Values estimated by a neural network for materials that may not exist:

Task: estimate the ML-r²SCAN+rVV10 with HSE06 band edges result for Sb(0001) on CaSnO3(001) (orthorhombic perovskite structure).
Answer: E$_c$ − E$_F$ at the interface 0.80 eV

Q: What does ML-r²SCAN+rVV10 with HSE06 band edges give for TiAl(101) on InTaO4(010) (wolframite structure)?
A: The E$_c$ − E$_F$ at the interface is 1.09 eV.

Task: estimate the ML-r²SCAN+rVV10 with HSE06 band edges result for Zr-terminated CaZrO$_3$(010) covered by Al(111).
Answer: E$_c$ − E$_F$ at the interface 1.52 eV

Task: estimate the ML-r²SCAN+rVV10 with HSE06 band edges result for β-gallia-structured Ga$_2$O$_3$(100) covered by Ni(111).
Answer: E$_c$ − E$_F$ at the interface 0.59 eV

Task: estimate the ML-r²SCAN+rVV10 with HSE06 band edges result for Ta$_2$O$_5$(110) covered by Zn(0001).
Answer: E$_c$ − E$_F$ at the interface 1.60 eV

Q: What does ML-r²SCAN+rVV10 with HSE06 band edges give for β-silicon nitride-structured Si$_3$N$_4$(10−10) covered by TiAl(101)?
A: The E$_c$ − E$_F$ at the interface is 3.07 eV.

Q: What does ML-r²SCAN+rVV10 with HSE06 band edges give for Re(0001) on SrO-ended SrTiO3(001) (cubic perovskite structure)?
A: The E$_c$ − E$_F$ at the interface is 0.64 eV.

Task: estimate the ML-r²SCAN+rVV10 with HSE06 band edges result for BaO-terminated BaSnO$_3$(001) covered by Na(110).
Answer: E$_c$ − E$_F$ at the interface -0.58 eV

Q: What does ML-r²SCAN+rVV10 with HSE06 band edges give for ZnTiO$_3$(0001) covered by Cd(0001)?
A: The E$_c$ − E$_F$ at the interface is 1.71 eV.

Q: What does ML-r²SCAN+rVV10 with HSE06 band edges give for Fe(110) on LaInO3(010) (orthorhombic perovskite structure)?
A: The E$_c$ − E$_F$ at the interface is 1.44 eV.

Task: estimate the ML-r²SCAN+rVV10 with HSE06 band edges result for Na(110) on Sc2O3(110) (bixbyite structure).
Answer: E$_c$ − E$_F$ at the interface 1.24 eV

Task: estimate the ML-r²SCAN+rVV10 with HSE06 band edges result for LiYF$_4$(112) covered by AgMg(110).
Answer: E$_c$ − E$_F$ at the interface 3.00 eV

Q: What does ML-r²SCAN+rVV10 with HSE06 band edges give for SrO-terminated SrTiO$_3$(001) covered by Ir(001)?
A: The E$_c$ − E$_F$ at the interface is 1.02 eV.

Task: estimate the ML-r²SCAN+rVV10 with HSE06 band edges result for corundum-structured Al$_2$O$_3$(0001) covered by AgMg(110).
Answer: E$_c$ − E$_F$ at the interface 3.60 eV

Task: estimate the ML-r²SCAN+rVV10 with HSE06 band edges result for Mg-terminated KMgF$_3$(001) covered by In(101).
Answer: E$_c$ − E$_F$ at the interface 4.23 eV

Q: What does ML-r²SCAN+rVV10 with HSE06 band edges give for LiGaO$_2$(100) covered by TiN(001)?
A: The E$_c$ − E$_F$ at the interface is 1.07 eV.

Task: estimate the ML-r²SCAN+rVV10 with HSE06 band edges result for MgWO$_4$(010) covered by Pb(001).
Answer: E$_c$ − E$_F$ at the interface 0.79 eV

Task: estimate the ML-r²SCAN+rVV10 with HSE06 band edges result for LiNbO$_3$(11−20) covered by Ag(111).
Answer: E$_c$ − E$_F$ at the interface 0.77 eV

Task: estimate the ML-r²SCAN+rVV10 with HSE06 band edges result for BaF$_2$(110) covered by Re(0001).
Answer: E$_c$ − E$_F$ at the interface 3.41 eV

Task: estimate the ML-r²SCAN+rVV10 with HSE06 band edges result for Sb(0001) on ZrO2(210) (polar orthorhombic hafnia structure).
Answer: E$_c$ − E$_F$ at the interface 2.46 eV

Task: estimate the ML-r²SCAN+rVV10 with HSE06 band edges result for Ta$_2$O$_5$(100) covered by Ir(111).
Answer: E$_c$ − E$_F$ at the interface 1.32 eV

Q: What does ML-r²SCAN+rVV10 with HSE06 band edges give for BiOCl(001) covered by CuAu(101)?
A: The E$_c$ − E$_F$ at the interface is 0.08 eV.

Q: What does ML-r²SCAN+rVV10 with HSE06 band edges give for Ti-terminated PbTiO$_3$(100) covered by Zr(0001)?
A: The E$_c$ − E$_F$ at the interface is 0.26 eV.

Task: estimate the ML-r²SCAN+rVV10 with HSE06 band edges result for SnO(001) covered by Ti(0001).
Answer: E$_c$ − E$_F$ at the interface -0.19 eV

Task: estimate the ML-r²SCAN+rVV10 with HSE06 band edges result for MgSiN$_2$(010) covered by Rh(111).
Answer: E$_c$ − E$_F$ at the interface 3.20 eV

Q: What does ML-r²SCAN+rVV10 with HSE06 band edges give for Fe(110) on Y2Si2O7(110) (thortveitite structure)?
A: The E$_c$ − E$_F$ at the interface is 2.20 eV.

Q: What does ML-r²SCAN+rVV10 with HSE06 band edges give for Si-terminated La$_2$SiO$_5$(010) covered by Ag(001)?
A: The E$_c$ − E$_F$ at the interface is 2.30 eV.

Task: estimate the ML-r²SCAN+rVV10 with HSE06 band edges result for La$_2$SiO$_5$(100) covered by NiAl(110).
Answer: E$_c$ − E$_F$ at the interface 2.45 eV

Q: What does ML-r²SCAN+rVV10 with HSE06 band edges give for Na$_2$O(111) covered by Ru(0001)?
A: The E$_c$ − E$_F$ at the interface is 2.55 eV.

Q: What does ML-r²SCAN+rVV10 with HSE06 band edges give for Al3Sc(111) on Sc2O3(110) (bixbyite structure)?
A: The E$_c$ − E$_F$ at the interface is 1.62 eV.

Task: estimate the ML-r²SCAN+rVV10 with HSE06 band edges result for LaInO$_3$(001) covered by In(101).
Answer: E$_c$ − E$_F$ at the interface 1.37 eV

Q: What does ML-r²SCAN+rVV10 with HSE06 band edges give for CaTiO$_3$(001) covered by Cu(001)?
A: The E$_c$ − E$_F$ at the interface is 0.22 eV.